ML estimates (not calculations):

Rb$_2$GeO$_2$S (P$\bar{1}$) by ML-r²SCAN => predicted band-gap energy 3.48 eV